Note: every value here is a machine-learned estimate of the named method's result; none was calculated or measured. Some random noise has been added.

The entry for the Co(0001)/MgGa2O4(001) (spinel structure) interface with a sheet density of 9.4e14 H atoms per cm² (remark: not checked against measurements) records the estimated r2SCAN work of separation after relaxation as 0.3 J/m2.
We consider B-ended aluminium diboride-type NbB2(0001) covered first with C impurities at 5.2e14 cm⁻² and then with Os(0001) (remark: this method has passed no lab check, and failed one on pairs that react), for which the estimated r2SCAN+rVV10 relaxed separation energy per unit area is 3.2 J/m².
The estimated HSE06 prediction for the association energy (energy released on pairing, with all species neutral) of a pair of adjacent defects in SiGe comprising an interstitial Ag atom and one Ni atom in an interstitial position is 0.7 eV.
Estimated HSE06 | the first-neighbour pair formed by substitutional Nb and substitutional Cd in silicon | neutral-state binding energy | 1.0 eV
The value we adopt for the estimated r2SCAN separation energy per unit area (after relaxation, impurity kept on the side that minimizes the energy) of the Al(001)/β-gallia-type Ga2O3(010) boundary decorated with an amount of Zr equivalent to 1.25 ML (remark: not checked against measurements) is about 2.54 J/m2.
The short answer is that the estimated HSE06 binding energy (neutral pair relative to its separate neutral parts, positive if bound) for the Mn_i defect as a nearest neighbour of the O_i defect in silicon is 0.29 eV.
The pair stabilization energy (energy saved by combining two neutral defects into a neutral complex) that estimated HSE06 assigns to zinc-blende GaSb containing the Cl interstitial and the V_Ga defect as nearest neighbours is 1.7 eV.
